A fitted model's guesses for real and hypothetical materials.

orthorhombic Cu2Se3 [No. 43] was studied in ML-r²SCAN+rVV10, where its interband contribution to ε2 at 2 eV equals 12.3.
cubic Fe6Ti2C [No. 225] was studied in ML-r²SCAN, where its interband contribution to ε2 at 2 eV equals 26.3.